Surrogate-model predictions

ML-predicted r2SCAN+rVV10 gives BaAg$_{5}$ (10$\bar{1}$0) (P6/mmm) deposited on ScSi (001) (Cmcm) a work of separation of 1.79 J/m².
ML-predicted r2SCAN+rVV10 predicts that P4/mmm TaRu(101) on P63mc BeO(10-10) (remark: this method failed a lab check: work of separation) has a work of separation of 1.58 J/m².